Estimates from a network trained on simulations for possibly hypothetical materials (not calculations)

## amorphous Zn76Ni24 oxide
ML-r2SCAN+rVV10 results
remark: a learned potential made the glass
Young's modulus: 88 GPa

## amorphous In48Sn41Ga11 oxide
ML-r2SCAN+rVV10 results
remark: a learned potential made the glass
Young's modulus: 118 GPa

## TeO2-Al2O3-PbO-SiO2 glass (15.2 mol% PbO, 13 mol% SiO2 and 8.7 mol% Al2O3, balance TeO2)
ML-r2SCAN+rVV10 results
remark: a learned potential made the glass
Young's modulus: 45 GPa

## amorphous aluminum-hafnium (82 at.% Al and 18 at.% Hf)
ML-r2SCAN results
remark: a learned potential made the glass; the modulus is about 15% above a fully relaxed glass's
Young's modulus: 109 GPa

## amorphous Ge65Ta35 oxide
ML-r2SCAN+rVV10 results
remark: a learned potential made the glass
Young's modulus: 65 GPa

## amorphous arsenic-tellurium-sulfur (40 at.% As, 15 at.% Te and 45 at.% S)
ML-r2SCAN+rVV10 results
remark: a learned potential made the glass
Young's modulus: 16 GPa

## amorphous Ge14Te61S25
ML-r2SCAN+rVV10 results
remark: a learned potential made the glass
Young's modulus: 19 GPa

## amorphous germanium-silicon-antimony-tellurium (29 at.% Ge, 11 at.% Si, 9 at.% Sb and 51 at.% Te)
ML-r2SCAN+rVV10 results
remark: a learned potential made the glass
Young's modulus: 26 GPa